Surrogate-model predictions

According to ML-predicted r²SCAN+rVV10, the Cmce cobalt digermanide (110)/P4/mmm MnIr(101) interface has a work of separation per unit area of 3.4 J/m^2.
According to ML-predicted r²SCAN+rVV10, the R3̄m KLaTe₂(0001)/R3̄m RbDyS₂(0001) interface has a work of separation per unit area of 0.8 J/m^2.
At the ML-predicted r²SCAN+rVV10 level, the calcium(001)–zirconium carbide (110) (rock salt type) interface (remark: this method has passed no lab check, and failed one on pairs that react) shows an interface separation energy of 2.7 J/m^2.
According to ML-predicted r²SCAN+rVV10, the Im3̄m cesium(111)/Cmc2₁ molybdenum diphosphide (111) interface has a work of separation per unit area of 0.9 J/m^2.
At the ML-predicted r²SCAN+rVV10 level, R-3m SrZrN2(10-14) on Ama2 Sr2SnS4(100) shows a work of separation per unit area of 0.7 J/m^2.
According to ML-predicted r²SCAN+rVV10, the R3̄c lanthanum aluminate (112̄0)/Pm3̄m Sr₃BiN(110) interface has a work of separation per unit area of 1 J/m^2.
At the ML-predicted r²SCAN+rVV10 level, the Fd3̄m ZrW₂(110)/Pnma ZrPtGe(100) interface shows a work of separation per unit area of 4.3 J/m^2.
At the ML-predicted r²SCAN+rVV10 level, Fm-3m HoAs(100) on F-43m InP(100) (remark: this method failed a lab check: work of separation) shows a work of separation per unit area of 1.2 J/m^2.
According to ML-predicted r²SCAN+rVV10, I41md TaP(101) on Fm-3m Al(100) has a work of separation per unit area of 2.7 J/m^2.
At the ML-predicted r²SCAN+rVV10 level, the R3̄m Bi₃Se₄(0001)/Fm3̄m cesium zirconium chloride (111) interface (remark: this method failed a lab check: work of separation) shows a work of separation per unit area of 0.2 J/m^2.
According to ML-predicted r²SCAN+rVV10, the P6₃/mmc BaAgP(0001)/F4̄3m gallium arsenide (111)A interface has a work of separation per unit area of 0.6 J/m^2.
According to ML-predicted r²SCAN+rVV10, the I4̄2m Ag₂BaGeS₄(100)/Cmcm La₃TaO₇(110) interface has a work of separation per unit area of 1 J/m^2.
According to ML-predicted r²SCAN+rVV10, the R3̄m strontium nitride bromide (101̄4)/Pnma tin selenide (100) interface has a work of separation per unit area of 0.6 J/m^2.
At the ML-predicted r²SCAN+rVV10 level, the cadmium(0001)–magnesium oxide (110) (rock salt type) interface (remark: this method failed a lab check: a work of adhesion's change between two substrates) shows an interface separation energy of 1 J/m^2.
According to ML-predicted r²SCAN+rVV10, the Fd3̄m YRh₂(100)/P4₂/mnm iridium oxide (100) interface has a work of separation per unit area of 4.6 J/m^2.
According to ML-predicted r²SCAN+rVV10, the P312 SrGeTeO₆(112̄0)/P4₂/mnm germanium dioxide (101) interface has a work of separation per unit area of 1.4 J/m^2.